Predictions of a model fitted to DFT.

At the ML-r2SCAN+rVV10 level, CuZn(110) on KBr(001) (remark: this method failed a lab check) shows a W_adh (upper limit 2 × metal surface energy) of 0.309 J m⁻².
According to ML-r2SCAN+rVV10, Zn(0001) on WSi2(110) (molybdenum disilicide structure) (remark: this method failed a lab check) has a W_adh (upper limit 2 × metal surface energy) of 1.15 J m⁻².
According to ML-r2SCAN+rVV10, Nb(110) on Mo2N(101) (anti-anatase structure) (remark: this method failed a lab check) has a W_adh (upper limit 2 × metal surface energy) of 4.72 J m⁻².
According to ML-r2SCAN+rVV10, Cd(0001) on LaInO3(001) (remark: this method failed a lab check) has a W_adh (upper limit 2 × metal surface energy) of 0.77 J m⁻².